ML estimates for possibly hypothetical materials (not simulated directly)

Crystal & Space group & Case & Theory & Remark & Result \\
\hline
copper(001)/magnesium orthosilicate (100) (olivine structure) & - & - & ML-r2SCAN+rVV10 with HSE06 band edges & - & electron barrier 3.30 eV \\
Ca$_2$RuCu$_3$Ga$_4$ & P-4m2, #115 & - & ML-r2SCAN & - & shear modulus 36.3 GPa \\
amorphous Ga$_{0.79}$Ca$_{0.21}$O$_{0.757}$N$_{0.426}$ & - & - & ML-r2SCAN+rVV10 & a learned potential made the glass & density 4.72 g/cm³ \\
LaSn on top of alumina & - & - & ML-r2SCAN & a learned potential made the glass & unrelaxed work of separation 2.12 J/m² \\
Ba$_2$Ti$_3$SnO$_{10}$ & C2/m, #12 & - & ML-r2SCAN & - & bulk modulus 129 GPa \\
Ag$_3$TeS & P-3, #147 & - & ML-r2SCAN+rVV10 & - & formation energy -0.04 eV/atom \\
nickel germanide/α-Ga$_2$O$_3$(0001) metal-semiconductor junction & - & - & ML-r2SCAN & - & interface energy 1.53 J/m² \\
Lu$_2$Se$_3$ & Pnma, #62 & hafnium dopant on a lutetium site & ML-r2SCAN with HSE06 band edges & further charges may be stable & transition level above valence band (+1/0) 1.17 eV \\